Zr5GaLa2 [I4/mcm, no. 140] was studied in ML-r²SCAN, where its heat of formation equals -0.09 eV atom⁻¹. Within ML-r²SCAN, SrHfTa [Cmme] is found to have an estimated VBM–CBM gap of 0.00 eV. Within ML-r²SCAN, the (001) face of PdMoO4 [P4mm, no. 99] (from the bulk band edges) is found to have a valence band maximum below the vacuum level of 6.55 eV. Within ML-r²SCAN, Si0.74Ta0.12Mg0.08Sc0.06O1.347N0.402 glass (remark: a learned potential made the glass) is found to have an E_form of -2.46 eV atom⁻¹. Dilute-limit Mg incorporation in W (wolfram) was studied in ML-r²SCAN, where its solution enthalpy referenced to the pure solute element equals 1.34 eV. Within ML-r²SCAN, Li3Np2NbS8 [P4/m, no. 83] is found to have a heat of formation of -1.53 eV atom⁻¹. Within ML-r2SCAN+D3, Ge38Si15Se47 glass (remark: a learned potential made the glass) is found to have an E_form of -0.13 eV atom⁻¹. Ir5Cu3 [C2/c, no. 15] was studied in ML-r²SCAN, where its estimated VBM–CBM gap equals 0.00 eV. The (001) face of Ag2HgTcF8 [P2/m, no. 10] (from the bulk band edges) was studied in ML-HSE, where its valence band maximum below the vacuum level equals 6.75 eV. Nb3Al2WN [Fd-3m, no. 227] was studied in ML-GGA-PBEsol, where its estimated VBM–CBM gap equals 0.00 eV. trigonal boria-type B2O3(01−11) covered by Ni(111) was studied in ML-r2SCAN+rVV10 with HSE06 band edges, where its Schottky barrier Φn equals 3.37 eV. InMnCeCl6 [P-31c, no. 163] was studied in ML-HSE, where its estimated VBM–CBM gap equals 3.78 eV. A neutral Te vacancy in TeZn5 [P6/mmm] (Te-rich) was studied in ML-r²SCAN, where its formation enthalpy equals 1.55 eV. Within ML-HSE06 with spin–orbit coupling, the ZnTe/Al0.5625In0.4375Sb heterojunction, coherently strained to (110)-oriented InAs (remark: this method failed a lab check) is found to have a ΔEc (In0.4375Al0.5625Sb relative to ZnTe) of -0.30 eV. Within ML-r2SCAN+rVV10 with HSE06 band edges, a Si3Ge(210) [P-4m2] [diamond structure (310)]/BaTiO3(100) [P4mm] stack is found to have a ΔEv (Si3Ge relative to BaTiO3) of 2.87 eV. a film of LiPd(10-10) [P-6m2] on InGaAs2(001) [P-4m2] [zincblende (100)] was studied in ML-r2SCAN+rVV10 (remark: this method failed a lab check), where its interface separation energy equals 1.94 J m⁻². Within ML-r²SCAN, La2CuZn4Al3 [P-4m2, no. 115] is found to have a Drude plasma energy ħΩ_p of 4.46 eV. GaSb/In0.25Ga0.75As0.3125Sb0.6875 on GaSb(001) was studied in ML-HSE06 with spin–orbit coupling (remark: this method failed a lab check), where its ΔEc (In0.25Ga0.75As0.3125Sb0.6875 relative to GaSb) equals -0.39 eV. Within ML-r2SCAN+rVV10, Ni(111)/ML BiOBr is found to have an unrelaxed work of adhesion of 0.53 J m⁻². Interstitial H in Cs2UO2(P2O7) [Pmmn] was studied in ML-DD-RSH-CAM (remark: further charges may be stable), where its (+/0) charge transition level above the VBM equals 4.47 eV. a film of LaMg(110) [Pm-3m] on SrHBr(001) [P4/nmm] was studied in ML-r2SCAN+rVV10 (remark: this method failed a lab check), where its interface separation energy equals 0.33 J m⁻². Li5V4CrO15 [P21/c] (at 300 K) was studied in ML-r2SCAN+U, where its lattice thermal conductivity κ_pure of isotopically pure material equals 2.04 W m⁻¹ K⁻¹. Ba2TaAs3 [Amm2, no. 38] was studied in ML-GGA-PBEsol, where its modulus of rigidity equals 18.5 GPa. The (100) face of K3NpO2Br4 [C2/c, no. 15] (from the bulk band edges) was studied in ML-r2SCAN+rVV10, where its valence band maximum below the vacuum level equals 4.82 eV. Al_Zn in AgZnPO4 (silver zinc phosphate) [P2_1/c, no. 14] was studied in ML-DD-RSH-CAM (remark: further charges may be stable), where its (+/0) charge transition level above the VBM equals 5.13 eV. Within ML-r2SCAN+rVV10, Ni(001) on VSi-ended V3Si(001) (A15 structure) (remark: this method failed a lab check) is found to have a work of interfacial separation per unit area of 4.93 J m⁻². Mg5MnNbRh7 [P4mm, no. 99] was studied in ML-r²SCAN, where its Drude plasma energy ħΩ_p equals 3.54 eV. Within ML-r²SCAN, BaPuI6 [P1, no. 1] is found to have a heat of formation of -1.49 eV atom⁻¹. Within ML-r2SCAN+rVV10, a film of SrMg2As2(0001) [P-3m1] on CdS(10-10) [P6_3mc] (remark: this method failed a lab check) is found to have an interface separation energy of 0.79 J m⁻². Within ML-r2SCAN+rVV10, C15H14O2Te [P-1] is found to have an electron effective mass m* of 4.8 mₑ. Within ML-DFT-LDA, LaCu2Ag [P-62m, no. 189] is found to have a modulus of rigidity of 26.0 GPa. Within ML-r²SCAN, Zr2TiBe12N12 [Cmmm, no. 65] is found to have an estimated VBM–CBM gap of 1.46 eV.